compound & space group & theory & interband contribution to ε2 at 1.5 eV \\
\hline
Zn2HoBa2Ge2 & R-3m & ML-r2SCAN+rVV10 & 15.8 \\